Calculated results with some random noise added

Q: What does approximate HSE06 give for the Mg-Y pair (Mg_Ti–Y_Ti) in anatase (titania) (remark: the host may rearrange around Mg_Ti–Y_Ti(+1); a lower state of Mg_Ti–Y_Ti(+1) may be missing; the host may rearrange around Y_Ti(+1))?
A: The Eb (Mg_Ti⁰ + Y_Ti¹⁺ ⇌ (Mg_Ti–Y_Ti)¹⁺, positive if bound) is 1.09 eV.

Q: What does approximate HSE06 give for the Be-Te pair (Be_Ga–Te_Sb) in gallium(III) antimonide?
A: The Eb (neutral pair from neutral constituents, positive if bound) is 1.02 eV.

Task: estimate the approximate HSE06 result for Ag on Cd's site next to As on Te's site in zinc-blende CdTe in F-43m.
Answer: Eb (Ag_Cd⁰ + As_Te¹⁻ ⇌ (Ag_Cd–As_Te)¹⁻, positive if bound) 0.61 eV

Task: estimate the approximate HSE06 result for Ta on Mo's site next to a vacancy of Mo in 2H-MoS2 in P63/mmc.
Answer: Eb (Ta_Mo¹⁻ + V_Mo⁰ + h⁺ ⇌ (Ta_Mo–V_Mo)⁰, positive if bound) 0.86 eV

Q: What does approximate HSE06 give for the Ga-Y pair (Ga_Al–Y_Al) in corundum (aluminium oxide)?
A: The Eb (Ga_Al⁰ + Y_Al¹⁺ ⇌ (Ga_Al–Y_Al)¹⁺, positive if bound) is -0.17 eV.

Task: estimate the approximate HSE06 result for Ge on Si's site next to Mg on Si's site in alpha-quartz SiO2 in P3221.
Answer: Eb (Ge_Si⁰ + Mg_Si¹⁻ ⇌ (Ge_Si–Mg_Si)¹⁻, positive if bound) 0.57 eV

Task: estimate the approximate HSE06 result for the Be-Se pair (Be_Ga–Se_As) in gallium(III) arsenide.
Answer: Eb (neutral pair from neutral constituents, positive if bound) 1.58 eV

Task: estimate the approximate HSE06 result for the Be-vacancy pair (Be_Ga–V_O) in beta-gallia.
Answer: Eb (neutral pair from neutral constituents, positive if bound) 2.1 eV